ML-DFT (r2SCAN) gives CaTaSbO6 (P-31c) an electronic permittivity of 3.7.